Rough figures, taken from calculations and perturbed at random.

For reference, the approximate r2SCAN+rVV10 with HSE06 band edges conduction offset (film less substrate) for a film of hexagonal boron nitride (0001) on monoclinic zinc metasilicate (110) is 2.65 eV.
The approximate r2SCAN+rVV10 with HSE06 band edges data give the conduction offset (film less substrate) for Pmc21 AlGaN2(100) [wurtzite (11-20)] on P63/mmc WS2(0001) as 0.97 eV.
The approximate r2SCAN+rVV10 with HSE06 band edges result for the conduction offset (film less substrate) of a film of cubic yttrium nitride (100) on trigonal barium magnesium niobate (11-20) is about 0.06 eV.
Here the conduction offset (film less substrate) for a film of tetragonal silver indium telluride (110) on cubic gallium phosphide (110) is given by approximate r2SCAN+rVV10 with HSE06 band edges as about -1.2 eV.
The approximate r2SCAN+rVV10 with HSE06 band edges data give the conduction offset (film less substrate) for I41/amd TiO2(112) on I-42m Ag2ZnSnS4(001) as -1.1 eV.
This section concerns a film of tetragonal SrTiN2(001) on tetragonal AlInAs2(001) [zincblende (100)], whose conduction offset (film less substrate) in approximate r2SCAN+rVV10 with HSE06 band edges is about 1.1 eV.
Based on approximate r2SCAN+rVV10 with HSE06 band edges, the conduction offset (film less substrate) for a film of monoclinic barium dititanate (001) on trigonal CaCd2P2(10-11) is estimated at about -1.15 eV.
